# Learned estimates of DFT results for possibly hypothetical materials (not simulated directly)

[ML-r2SCAN meta-GGA] La3RhIn2Al3 [P-62m]: lowest plasma frequency ω_p = 2.4 eV